# Predictions of a model fitted to DFT (not simulated directly)

ML-DFT-r2SCAN gives La$_2$Y$_5$Ge (Imm2) an interband part of Im ε(ω) at a photon energy of 1 eV of 38.

ML-r2SCAN+rVV10 predicts that K$_2$Ag$_2$ZrSe$_4$ (C222) has a mass per unit volume of 4.6 g/cm³.

ML-DFT-r2SCAN predicts that Fe$_2$Co$_2$Zn$_3$ (Cmmm) has a spin polarization of the current of 74 %.

ML-r2SCAN + SOC predicts that AuInHfO$_5$ (P2$_1$) has a spin-splitting parameter α of the conduction band of 0.112 eV Å.

ML-DFT-r2SCAN predicts that Cu6RhAl2 (P-62m) has a volume of 12 Å³/atom.

ML-r2SCAN+rVV10 gives C$_4$H$_{12}$RhN$_8$ (P$\bar{1}$) a volume of 8.8 Å³/atom.

ML-r2SCAN+rVV10 predicts that I41/amd Zr9S2(101) on I4/mmm Mn2Au(103), fit 2 has a minimum interfacial distance of 2.6 Å.

ML-DFT-r2SCAN gives LaRhMg2 (Cmcm) a maximum plasma frequency of 4.1 eV.

ML-DFT-HSE06 gives the (10$\bar{1}$1) surface of tripotassium phosphide (K$_3$P) (P6$_3$/mmc) (from the bulk band edges) an electron affinity χ of 1.3 eV.

ML-DFT-r2SCAN predicts that PdAu$_5$ (P6/mmm) (remark: probably metallic, and in good metals electrons carry most of the heat) has a minimum phonon thermal conductivity of 0.48 W/(m·K).

ML-r2SCAN+rVV10 gives KGdSe$_2$ (R$\bar{3}$m) a Θ$_{CW}$ of -12 K.

ML-DFT-r2SCAN predicts that Mo$_2$Ni$_9$Zn (R3m) has an energy of the lowest plasmon mode of 13 eV.